Estimated by a model fitted to DFT

ML-estimated r2SCAN+rVV10 predicts that fcc Ni(100) on top of orthorhombic PtGe(011) has an interfacial work of separation of 2.97 J m⁻². ML-estimated r2SCAN+rVV10 gives orthorhombic Ag<sub>3</sub>Sn(001) on top of tetragonal Ti<sub>3</sub>Ge(110) an interfacial work of separation of 2.3 J m⁻². ML-estimated r2SCAN+rVV10 gives orthorhombic CuTe(001) on top of orthorhombic ScGe(001) an interfacial work of separation of 0.76 J m⁻². ML-estimated r2SCAN+rVV10 gives orthorhombic Nb<sub>2</sub>B<sub>3</sub>(010) on top of tetragonal ZnF<sub>2</sub>(110) (remark: this method failed a lab check: work of separation) an interfacial work of separation of 1.81 J m⁻².